compound  symmetry  system  method  remark  result
Cu3AsS4  #121  magnesium on the arsenic site, in the growth limit that most favours this defect  ML-r²SCAN with HSE06 band edges  further charges may be stable  formation energy with Fermi level in mid gap 1.0 eV
MgGa2SiN4  #121  lithium on the magnesium site, in the growth limit that most favours this defect  ML-r²SCAN with HSE06 band edges  further charges may be stable  formation energy with Fermi level in mid gap 1.0 eV
ZnSiAsP  #24  chromium on the zinc site, in the growth limit that most favours this defect  ML-r²SCAN with HSE06 band edges  further charges may be stable  formation energy with Fermi level in mid gap 1.0 eV
platinum diphosphide  #205  sulfur on the phosphorus site, in the growth limit that most favours this defect  ML-r²SCAN with HSE06 band edges  further charges may be stable  formation energy with Fermi level in mid gap 0.5 eV
ZnTiO3  R-3  interstitial P, in the growth that favours it most  ML-r²SCAN with HSE06 band edges  further charges may be stable  formation energy with Fermi level in mid gap -0.1 eV
Al3CoF12  P4/nmm  interstitial F, in the growth that favours it most  ML-r²SCAN with HSE06 band edges  further charges may be stable  formation energy with Fermi level in mid gap 2.3 eV
Cd4OS3  #31  nitrogen on the oxygen site  an ML model of the study of a defect (r²SCAN, against HSE06's band edges)  further charges may be stable  defect's formation energy in mid-gap, under the growth that favours it 3.1 eV
Rb2TeSe4  C2/m  N on Se's site, in the growth that favours it most  ML-r²SCAN with HSE06 band edges  further charges may be stable  formation energy with Fermi level in mid gap 3.5 eV
magnesium zirconium trioxide  #148  hydrogen interstitial  an ML model of the study of a defect (r²SCAN, against HSE06's band edges, with one trapped carrier's self-interaction removed)  further charges may be stable  defect's formation energy in mid-gap, under the growth that favours it 0.9 eV
Na2Cu4S3  C2/m  I on S's site, in the growth that favours it most  ML-r²SCAN with HSE06 band edges  further charges may be stable  formation energy with Fermi level in mid gap 1.9 eV
Cu2MgZrSe4  #121  copper-on-magnesium antisite defect, in the growth limit that most favours this defect  ML-r²SCAN+rVV10 with HSE06 band edges  further charges may be stable  formation energy with Fermi level in mid gap 0.0 eV
aluminum orthoniobate  #109  aluminum-on-niobium antisite defect, in the growth limit that most favours this defect  ML-r²SCAN with HSE06 band edges  further charges may be stable  formation energy with Fermi level in mid gap 0.7 eV